At the ML-r2SCAN with HSE06's shift level, melt-quenched amorphous Ga22Se24Zr54 (remark: a learned potential made the glass; this method failed a lab check) shows a predicted Tauc gap of 2.6 eV.
At the ML-r2SCAN with HSE06's shift level, amorphous Ag63La37 oxynitride with 49% N (remark: a learned potential made the glass; this method failed a lab check) shows a predicted Tauc gap of 2.0 eV.
According to ML-r2SCAN with HSE06's shift, melt-quenched amorphous As35S19Si46 (remark: a learned potential made the glass; this method failed a lab check) has a predicted Tauc gap of 1.5 eV.
According to ML-r2SCAN with HSE06's shift, amorphous Si80Zr20 oxynitride with 37% N (remark: a learned potential made the glass; this method failed a lab check) has a predicted Tauc gap of 3.9 eV.
According to ML-r2SCAN with HSE06's shift, melt-quenched amorphous Mg0.49Y0.45Zr0.06O1.285 (remark: a learned potential made the glass; this method failed a lab check) has a predicted Tauc gap of 5.1 eV.
At the ML-r2SCAN with HSE06's shift level, amorphous Ti87Cu13 oxide (remark: a learned potential made the glass; this method failed a lab check) shows a predicted Tauc gap of 3.8 eV.
At the ML-r2SCAN with HSE06's shift level, amorphous Te60Nb31C9 oxide (remark: a learned potential made the glass; this method failed a lab check) shows a predicted Tauc gap of 3.6 eV.
According to ML-r2SCAN with HSE06's shift, melt-quenched amorphous Si0.61B0.2Hf0.14P0.05O1.925 (remark: a learned potential made the glass; this method failed a lab check) has a predicted Tauc gap of 6.6 eV.
According to ML-r2SCAN with HSE06's shift, melt-quenched amorphous Si6Ta28Te66 (remark: a learned potential made the glass; this method failed a lab check) has a predicted Tauc gap of 1.3 eV.
According to ML-r2SCAN with HSE06's shift, amorphous La52Si42Nb6 oxide (remark: a learned potential made the glass; this method failed a lab check) has a predicted Tauc gap of 5.2 eV.
According to ML-r2SCAN with HSE06's shift, melt-quenched amorphous Si0.74Ca0.26O1.74 (remark: a learned potential made the glass; this method failed a lab check) has a predicted Tauc gap of 6.7 eV.
According to ML-r2SCAN with HSE06's shift, melt-quenched amorphous SiMgTiOxNy (Si:Mg:Ti = 49:28:23, O:N = 86:14) (remark: a learned potential made the glass; this method failed a lab check) has a predicted Tauc gap of 4.1 eV.